Machine-learning estimates, not calculations

compound	method	remark	ideal work of separation (W_sep) [J/m2]
Pm-3m HoHg(110) on I23 Bi12SiO20(110)	ML-estimated r2SCAN+rVV10	this method failed a lab check: work of separation	2.64
film of tetragonal CoSn2(100) on tetragonal Ta2Ni(101)	ML-estimated r2SCAN+rVV10	-	3.39
film of orthorhombic CrB(010) on cubic Li2S(111)	ML-estimated r2SCAN+rVV10	this method failed a lab check: work of separation	1.01
film of tetragonal Pt2Si(100) on CsCl-type ErMg(100)	ML-estimated r2SCAN+rVV10	-	3.77
film of monoclinic Ta2Se3(10-1) on cubic SrTiO3(110)	ML-estimated r2SCAN+rVV10	this method failed a lab check: work of separation	0.63
film of monoclinic Ni3Sn4(20-1) on tetragonal Pd4Se(001)	ML-estimated r2SCAN+rVV10	-	3.27
film of tetragonal VNi3(001) on tetragonal Mo5Ge3(100)	ML-estimated r2SCAN+rVV10	-	3.51
film of body-centered cubic V(100) on tetragonal TaAs(001)	ML-estimated r2SCAN+rVV10	-	4.79